ML estimates for materials that may not exist

ML-r²SCAN+U+rVV10 predicts that the (0 0 1) face of MgCa2TeS6 (I4/m, No. 87) has an ionization potential of 5.72 eV. ML-r²SCAN+rVV10 gives the (0 1 0) face of BeMgCa4As4 (Ibam, No. 72) an ionization potential of 3.52 eV. ML-r2SCAN gives the (1 1 1) face of Li2SrGe3Te4Se3 (Cmcm, No. 63) an ionization potential of 5.08 eV. ML-r2SCAN predicts that the (10-10) face of GeAsH (P3m1, No. 156) has an ionization potential of 5.20 eV. ML-r2SCAN predicts that the (0 1 0) face of ZnLi2SiS4 (Pc, No. 7) has an ionization potential of 6.46 eV. ML-r²SCAN+rVV10 gives the (1 0 0) face of CuAg3Si2O6 (P-1, No. 2) an ionization potential of 5.63 eV. ML-r2SCAN predicts that the (0 0 1) face of NaSi2N3 (Pbcn, No. 60) has an ionization potential of 4.87 eV. ML-r²SCAN+rVV10 gives the (0 2 3) face of ordered Sr0.5Ca0.5Ti2O5 (Cmcm, No. 63) an ionization potential of 6.32 eV. ML-r²SCAN+rVV10 predicts that the (10-10) face of AcO3H3 (P63/m, No. 176) has an ionization potential of 5.68 eV. ML-r2SCAN predicts that the (0 1 0) face of Al2Mg4AgLiO8 (Pc, No. 7) has an ionization potential of 4.94 eV. ML-r2SCAN gives the (1 0 0) face of LaBS3O12 (C2/c, No. 15) an ionization potential of 8.62 eV. ML-r²SCAN+rVV10 predicts that the (010) surface of Ge7As7P24 (P-1) has an ionization potential of 5.19 eV. ML-r²SCAN+rVV10 predicts that the (0 0 1) face of H2SeO4 (P1, No. 1) has an ionization potential of 8.68 eV. ML-r2SCAN gives the (110) surface of Cd3SiO5 (P-43m) an ionization potential of 5.90 eV. ML-r2SCAN gives the (0 0 1) face of Rb2CN2 (C2/m, No. 12) an ionization potential of 2.44 eV. ML-r²SCAN+rVV10 gives the (1 0 0) face of CS2 (Cmce, No. 64) an ionization potential of 6.58 eV. ML-r²SCAN+U predicts that the (0 1 0) face of WMgO4 (P2/c, No. 13) has an ionization potential of 7.33 eV. ML-r2SCAN predicts that the (10-12) face of stillwellite-type BaBPO5 has an ionization potential of 6.63 eV. ML-r²SCAN+rVV10 gives the (1 2 0) face of ThBa3SO8 (P-1, No. 2) an ionization potential of 4.55 eV. ML-r2SCAN gives the (010) surface of MgGe2O3 (P21/c) an ionization potential of 5.11 eV. ML-r²SCAN+rVV10 gives the (0 1 0) face of Hg3Ga4BeCs4Te12 (P-1, No. 2) an ionization potential of 4.37 eV. ML-r²SCAN+rVV10 predicts that the (0 0 1) face of MgCeCl6 (C2/m, No. 12) has an ionization potential of 8.26 eV. ML-r2SCAN gives the (120) surface of Bi2TeSe6 (P4/m) an ionization potential of 5.32 eV. ML-r2SCAN gives the (01-12) face of RhRbO2 (R-3m, No. 166) an ionization potential of 2.27 eV. ML-r2SCAN predicts that the (110) surface of MoO2 (I4/m) has an ionization potential of 5.35 eV. ML-r2SCAN gives the (01-1) surface of Cs18Ti4O17 (P-1) an ionization potential of 2.16 eV. ML-r²SCAN+rVV10 gives the (1 1 0) face of ordered In0.875Al0.125As (P21212, No. 18) an ionization potential of 5.20 eV. ML-r2SCAN gives the (2 0 -1) face of ordered Ba0.5Sr0.5MgCr2O8 (P21/c, No. 14) an ionization potential of 7.55 eV. ML-r2SCAN predicts that the (21-30) face of Sr4TeO7 (P63mc, No. 186) has an ionization potential of 3.86 eV. ML-r2SCAN gives the (1 1 0) face of CaO (Pa-3, No. 205) an ionization potential of 3.85 eV. ML-r2SCAN gives the (001) surface of TiSnS3 (P21/c) an ionization potential of 5.50 eV. ML-r2SCAN predicts that the (0 0 1) face of TmSbO4 (P-1, No. 2) (remark: 4f levels left out) has an ionization potential of 6.24 eV.